Formula & Symmetry & System & Method & Remark & Result \\
\hline
Ca-Au-Ga compound Ca$_{4}$AuGa$_{3}$ & Pmm2, #25 & - & ML-r²SCAN & - & plasma frequency 3.62 eV \\
ordered ZnSe$_{0.25}$S$_{0.75}$ & R3m, #160 & - & ML-r2SCAN+rVV10 & - & mean lattice thermal conductivity with one isotope of each element at 300 K by the Boltzmann equation in r2SCAN 20.9 W/(m K) \\
Mg2ZnTe3 & Cc & Al on Zn's site & ML-HSE06 & further charges may be stable & transition level above valence band (+1/0) 2.72 eV \\
ErAc₃O₆ & #1 & neutral missing oxygen atom (VO), oxygen-rich environment & ML-r²SCAN & - & formation energy 6.63 eV \\
bismuth niobium oxide (BiNbO$_{4}$) & I4$_{1}$/a, #88 & (001) slab & ML-r2SCAN+rVV10 & - & ionization energy 7.32 eV \\
lanthanum gallium nitride (La$_{2}$GaN$_{3}$) & C2/c, #15 & tin-on-gallium substitution (Sn$_\text{Ga}$) & ML-DD-RSH-CAM & further charges may be stable & transition level above valence band (0/-1) 2.66 eV \\
NbC/AlGaAs$_{2}$(001) contact & - & - & ML-r²SCAN & - & interface energy 0.87 J/m² \\
C4H7N7O4 & P-1 & - & ML-r2SCAN+rVV10 & - & shear modulus 8.6 GPa \\